Values estimated by a neural network for known or invented materials

Task: estimate the ML-DFT (r2SCAN) result for the (10-11) surface of trigonal CePtIn (P3m1, no. 156).
Answer: energy of adsorption of NH3 (r²SCAN meta-GGA) -0.80 eV

Task: estimate the ML-rev-vdW-DF2 result for monoclinic HfCoZn3 (P2_1/m, no. 11).
Answer: predicted band gap 0.00 eV

Q: What does ML-DFT (r2SCAN) give for tetragonal Ti5Mg2Sn (I4/mcm, no. 140)?
A: The plasma energy is 1.73 eV.

Task: estimate the ML-DFT (r2SCAN) result for a-Mo17Ni10W12Zr61 (remark: a learned potential made the glass).
Answer: ΔE_form 0.10 eV per atom

Task: estimate the ML-r2SCAN with HSE06 band edges result for AlN(0001) covered by MgEr (remark: this method failed a lab check; 4f levels left out).
Answer: barrier height ΦBn 2.55 eV

Q: What does ML-r2SCAN+U give for cubic Sr2MgPtO6 (Fm-3m, no. 225)?
A: The predicted band gap is 0.00 eV.

Task: estimate the ML-DFT (r2SCAN) result for rhombohedral NaLi2La3O6 (R-3m, no. 166).
Answer: lattice contribution to the thermal conductivity at room temperature (directional average, single isotope per element, r2SCAN + BTE) 2.69 W/m-K

Q: What does ML-DFT (r2SCAN) give for melt-quenched amorphous Si0.78Mg0.15La0.07O1.815 (remark: a learned potential made the glass)?
A: The energy of formation per atom is -2.97 eV per atom.

Task: estimate the ML-r2SCAN+U result for monoclinic Zn2MnSe3 (Cc, no. 9).
Answer: electron effective mass 0.190 m_0

Q: What does ML-r2SCAN with hybrid band edges give for the a-La0.7Ti0.3ON0.43/4H-SiC insulator-semiconductor interface (remark: a learned potential made the glass; this method failed a lab check)?
A: The CBM of La0.7Ti0.3O1N0.43 relative to 4H-SiC is -0.07 eV.

Q: What does ML-r2SCAN+rVV10 give for triclinic Cs4Th2(V2Se6)3 (P-1, no. 2)?
A: The electron effective mass is 7.2 m_0.

Task: estimate the ML-r2SCAN+rVV10 result for MgGaBr3 (Pnma).
Answer: mh 1.32 m_0

Task: estimate the ML-r2SCAN+D3 result for melt-quenched amorphous Ge10S66Si24 (remark: a learned potential made the glass).
Answer: predicted bandgap without tail states 2.72 eV

Task: estimate the ML-DFT (r2SCAN) result for rhombohedral CaCr4Se8 (R-3m, no. 166).
Answer: predicted band gap 0.00 eV

Task: estimate the ML-DFT (r2SCAN) result for melt-quenched amorphous Si0.9Sc0.1OxNy (N/(N+O) = 0.22) (remark: a learned potential made the glass).
Answer: predicted band gap Eg including band-tail states 3.43 eV

Task: estimate the ML-HSE06 with spin–orbit coupling result for the GaSb0.875As0.125/AlSb interface, (110) orientation, at the in-plane lattice constant of In0.75Al0.25As (remark: this method failed a lab check).
Answer: CBM of AlSb relative to GaAs0.125Sb0.875 0.14 eV

Task: estimate the ML-DFT (r2SCAN) result for indium in titanium at 850 K.
Answer: free energy of grain boundary segregation -0.23 eV

Task: estimate the ML-DFT (r2SCAN) result for rhombohedral La2Pd6SnB (R-3m, no. 166).
Answer: predicted band gap 0.00 eV

Task: estimate the ML-r2SCAN+rVV10 result for the (01-12) surface of rhombohedral Nd2(CN2)3 (R-3c, no. 167) (remark: 4f levels left out).
Answer: ionisation energy 5.94 eV

Task: estimate the ML-r2SCAN+rVV10 result for Ge6Bi2PtC (P21/c).
Answer: formation energy per atom 0.03 eV per atom

Q: What does ML-DFT (r2SCAN) give for the (001) surface of TiGe3 (P21/m)?
A: The WF is 4.63 eV.

Task: estimate the ML-r2SCAN+rVV10 result for Ga(010) bonded to YB-terminated YB2(11−21) (remark: this method failed a lab check).
Answer: ideal work of separation (W_sep) 2.32 J/m^2

Task: estimate the ML-DFT (r2SCAN) result for monoclinic Ta2Fe2CuNi3O12 (P2_1, no. 4).
Answer: G 79 GPa

Task: estimate the ML-DFT (PBEsol) result for orthorhombic La2AlGe (Amm2, no. 38).
Answer: K0 58 GPa